Q: What does ML-r2SCAN+rVV10 give for PbF$_{2}$(110) on a MnSb(10-10) substrate, lattice match 2 (remark: this method failed a lab check)?
A: The work of separation W$_{sep}$ is 0.6 J m⁻².

Q: What does ML-DFT (r2SCAN) give for an amorphous SiO$_{2}$/HfO$_{2}$ gate stack with 50% Ce–50% Be oxide dipole layer (remark: a learned potential made the glass; this method failed a lab check; the HfO2 is largely crystalline)?
A: The gate threshold voltage shift is -0.32 V.

Task: estimate the ML model of a dielectric-dependent hybrid + SOC result for the junction between Ba$_{0.5}$Pb$_{0.5}$HfO$_{3}$ and Sr$_{0.5}$Pb$_{0.5}$SnO$_{3}$ (substrate: SrTiO$_{3}$(001)) (remark: this method failed a lab check).
Answer: conduction band offset (second layer relative to the first layer) -0.6 eV

Q: What does ML-r2SCAN with hybrid band edges give for amorphous Ta0.9Si0.1O2.45 on InAlAs2 (remark: a learned potential made the glass; this method failed a lab check)?
A: The conduction-band offset ΔE$_{c}$ (barrier for electrons) is 0.9 eV.

Task: estimate the ML-DFT (r2SCAN) result for CsRhF$_{6}$ (R-3) (remark: without LO-TO splitting).
Answer: highest optical phonon frequency at Γ 643 1/cm

Task: estimate the ML-HSE06 with spin-orbit coupling where it matters, averaged at 300 K result for SrCdSnAsS$_{5}$ (Ama2).
Answer: avg. m$_{h}$* at the HSE06 level 1.4 mₑ

Q: What does ML-r2SCAN+rVV10 with HSE06 band edges give for Bi$_{12}$SiO$_{20}$(100) contacted by NbIr(110) (remark: this method failed a lab check)?
A: The Schottky barrier height for electrons is 0.9 eV.

Task: estimate the ML-DFT (r2SCAN) result for PdAlSi (F-43m).
Answer: ΔH$_{f}$ -0.5 eV per atom

Task: estimate the ML-DFT (r2SCAN) result for ScCr$_{6}$Al$_{4}$ (P-6m2).
Answer: Drude plasma frequency 1.8 eV

Task: estimate the ML-r2SCAN+D3 result for a-Si–Te (28 at.% Si and 72 at.% Te) (remark: a learned potential made the glass).
Answer: estimated band gap excluding tail states 1.3 eV

Task: estimate the ML-hybrid DFT (HSE06) result for amorphous gallium scandium strontium oxide (Sc/(Ga+Sc+Sr) = 0.14, Sr/(Ga+Sc+Sr) = 0.12) (remark: a learned potential made the glass).
Answer: estimated bandgap with tail states 4.4 eV

Task: estimate the ML-r2SCAN with HSE06's shift result for amorphous boron phosphorus oxide (P/(B+P) = 0.27) (remark: a learned potential made the glass; this method failed a lab check).
Answer: estimated optical band gap (Tauc) 7.7 eV

Q: What does ML-r2SCAN+rVV10 give for amorphous In-doped ZnO (18 cation % In) (remark: a learned potential made the glass)?
A: The mass density is 5.9 g cm⁻³.

Task: estimate the ML-r2SCAN+rVV10 result for amorphous Ni62Ge38 oxide (remark: a learned potential made the glass).
Answer: mass density 5.0 g cm⁻³

Task: estimate the ML-hybrid DFT (HSE06) result for Ta$_{4}$Cu$_{12}$S$_{3}$O (Pm).
Answer: estimated VBM–CBM gap 0.0 eV

Task: estimate the ML-r2SCAN+rVV10 with HSE06 band edges result for Fm-3m ScSb(100) on P-3m1 PtS2(0001) (remark: this method failed a lab check).
Answer: Schottky barrier height for electrons 0.3 eV

Task: estimate the ML-DFT (r2SCAN) result for a neutral v$_{Al}$ center in YSAG (Y$_{3}$Sc$_{2}$Al$_{3}$O$_{12}$) (Al-rich).
Answer: defect formation energy 12.3 eV

Q: What does ML-hybrid DFT (HSE06) give for a P$_{S}$ center in ZrS$_{3}$ (Cmcm) (remark: further charges may be stable)?
A: The (1+/0) level relative to the valence band maximum is 0.8 eV.

Q: What does ML-DFT (r2SCAN) give for amorphous tantalum tungsten bismuth titanium oxide (W/(Ta+W+Bi+Ti) = 0.33, Bi/(Ta+W+Bi+Ti) = 0.19, Ti/(Ta+W+Bi+Ti) = 0.11) (remark: a learned potential made the glass)?
A: The static relative permittivity ε$_{r}$ is 17.

Q: What does ML-r2SCAN+rVV10 give for Bi$_{2}$Se$_{3}$ monolayer contacted by PdBi$_{2}$?
A: The unrelaxed work of adhesion is 0.4 J m⁻².

Q: What does ML-r2SCAN with HSE06 band edges give for Ti$_{3}$Pt$_{5}$ in contact with AlSb(001) (remark: this method failed a lab check)?
A: The Schottky barrier height for electrons is 1.0 eV.

Q: What does ML-DFT (r2SCAN) give for largely disordered IrLu on amorphous HfSiO4 (remark: a learned potential made the glass; this method failed a lab check)?
A: The WF_eff is 3.8 eV.

Q: What does ML-r2SCAN+U and HSE06 give for SrCu$_{2}$(PO$_{4}$)$_{2}$ (P-1)?
A: The high-frequency dielectric constant ε$_{∞}$ is 3.0.

Task: estimate the ML-DFT (r2SCAN) result for Y2V4Bi3P3O25 (P-1).
Answer: high-frequency dielectric constant ε$_{∞}$ 4.4